Surrogate-model predictions (not calculations)

With ML-r2SCAN+rVV10 with HSE06 band edges, we obtain for orthorhombic CaTiO<sub>3</sub> (010) on a kesterite Cu<sub>2</sub>ZnSnS<sub>4</sub> (100) substrate a valence-band offset (CaTiO<sub>3</sub> minus Cu<sub>2</sub>ZnSnS<sub>4</sub>) of -1.22 eV.
Calculations on trigonal SiO<sub>2</sub> (10-10) on a monoclinic AlGa<sub>3</sub>N<sub>4</sub> (010) [wurtzite (11-20)] substrate with ML-r2SCAN+rVV10 with HSE06 band edges yield a valence-band offset (SiO<sub>2</sub> minus AlGa<sub>3</sub>N<sub>4</sub>) of -2.27 eV.
With ML-r2SCAN+rVV10 with HSE06 band edges, we obtain for tetragonal AlInAs<sub>2</sub> (001) [zincblende (100)] on an orthorhombic GeAsSe (001) substrate a valence-band offset (AlInAs<sub>2</sub> minus GeAsSe) of 1.47 eV.
Calculations on rhombohedral Sr<sub>3</sub>P<sub>2</sub>O<sub>8</sub> (0001) on a triclinic HfZrO<sub>4</sub> (110) [baddeleyite (110)] substrate with ML-r2SCAN+rVV10 with HSE06 band edges yield a valence-band offset (Sr<sub>3</sub>P<sub>2</sub>O<sub>8</sub> minus HfZrO<sub>4</sub>) of -0.85 eV.
With ML-r2SCAN+rVV10 with HSE06 band edges, we obtain for hexagonal Al<sub>5</sub>C<sub>3</sub>N (0001) on a tetragonal CdZnTe<sub>2</sub> (100) [zincblende (110)] substrate a valence-band offset (Al<sub>5</sub>C<sub>3</sub>N minus CdZnTe<sub>2</sub>) of -0.09 eV.
Calculations on P63/mmc MoSe2(0001) on P63mc ZnS(0001)A [4H polytype] with ML-r2SCAN+rVV10 with HSE06 band edges yield a valence-band offset (MoSe<sub>2</sub> minus ZnS) of 1.67 eV.
With ML-r2SCAN+rVV10 with HSE06 band edges, we obtain for Imma NiFe2O4(100) [spinel (110)] on R-3c LaAlO3(01-12) a valence-band offset (NiFe<sub>2</sub>O<sub>4</sub> minus LaAlO<sub>3</sub>) of 0.58 eV.
Calculations on R-3m KNdS2(0001) on P-3m1 SrMg2As2(0001) with ML-r2SCAN+rVV10 with HSE06 band edges (remark: 4f levels left out) yield a valence-band offset (KNdS<sub>2</sub> minus SrMg<sub>2</sub>As<sub>2</sub>) of 0.06 eV.